Calculated results with some random noise added

At the approximate DFT-HSE06 level, V_Si–Hf_Si in β-silicon nitride in P6₃/m (remark: the host may rearrange around Hf_Si–v_Si(-1); the host may rearrange around Hf_Si–v_Si(-2); Hf_Si–v_Si can rearrange into a lower defect) shows a (-1/-2) thermodynamic transition level above the valence band edge of 1.72 eV.